Estimates, from a fitted model

# ML-estimated static dielectric constant; ML-estimated linear thermal expansion coefficient [10⁻⁶/K]; ML-estimated melting point [kelvins]; ML-estimated volume modulus [GPa]; ML-estimated thermal conductivity κ [W/(m K)]
BiTiTaO6: 110, 5.6, 1624, 127, 1.62
Br1.94CCl0.06: 4.6, 36.2, 345, 8.8, 1.92
PbMn0.61Sn0.39O3: 110, 11.7, 1412, 111, 1.55
LiTa0.9Nb0.1O3: 45, 12.3, 1712, 135, 3.90
SrZr2CaO6: 33, 9.0, 2650, 153, 3.01
Zr0.64Ti0.36PbO3 (space group P4mm): 220, 6.1, 1502, 97, 1.54
CrSeF (space group P4/nmm): 11, 13.8, 1286, 39.2, 5.4
SrRuTeO6: 12, 8.9, 1479, 92, 4.31
Ca4InB3O10: 10, 8.3, 1747, 100, 2.38
Tl2SiS3: 19, 21.1, 814, 20.7, 0.57
Ba2CdGe2Se7: 10, 12.8, 1181, 32.7, 0.65
RbNa3Ni3F10: 6.2, 20.8, 1226, 69, 3.01
CsSr8Pr2B7O22: 11, 11.5, 1728, 74, 1.24
Cr3F18Rb6Y: 6.1, 24.4, 1227, 37.3, 1.25
Pr3Sc2Al3O12 (space group Ia-3d): 15, 7.9, 2155, 167, 4.33
PdMnO2: 12, 7.5, 1769, 153, 36.9